A fitted model's guesses for possibly hypothetical materials (not simulated directly).

We ran ML-r²SCAN+rVV10 with HSE06 band edges on Li on Cd's site in Cu2CdSiTe2Se2 (Fmm2) (remark: further charges may be stable) and found that its (-1/0) CTL above the VBM is 0.0 eV.